Estimates for ideal, clean interfaces

Calculations on P-3m1 SrZn2P2(0001) on R-3m BaSiF6(11-20) with surrogate r2SCAN+rVV10 yield a work of interfacial separation of 0.32 J m-2. Calculations on RbHoO2(10-14) grown on cubic zirconia(110) with surrogate r2SCAN+rVV10 yield a work of interfacial separation of 1.65 J m-2. Calculations on tantalum diantimonide (10-1) grown on distrontium silicide (100) with surrogate r2SCAN+rVV10 (remark: this method failed a lab check: work of separation) yield a work of interfacial separation of 1.4 J m-2. With surrogate r2SCAN+rVV10, we obtain for ceria(111) grown on Ba2NF(01-12) a work of interfacial separation of 0.8 J m-2. With surrogate r2SCAN+rVV10, we obtain for dirhodium phosphide (100) grown on tantalum hemicarbide (01-11) a work of interfacial separation of 5.18 J m-2. With surrogate r2SCAN+rVV10, we obtain for platinum(111) grown on silver oxide (110) (remark: this method failed a lab check: work of separation) a work of interfacial separation of 2.15 J m-2. Calculations on osmium(0001) grown on YRh2(110) with surrogate r2SCAN+rVV10 yield a work of interfacial separation of 4.06 J m-2. Calculations on PbTi3O7(001) grown on hexagonal boron nitride (0001) with surrogate r2SCAN+rVV10 yield a work of interfacial separation of 0.38 J m-2.